Machine-learning estimates, not calculations

Task: estimate the ML-predicted r2SCAN+rVV10 result for P4_2/mnm MoO2(001) deposited on Pnma Ni3B(001).
Answer: work of separation 2.5 J/m²

Q: What does ML-predicted r2SCAN+rVV10 give for Pm-3n V3Sb(100) on I-42d SiO2(001) (remark: this method failed a lab check: work of separation)?
A: The work of separation is 3.5 J/m².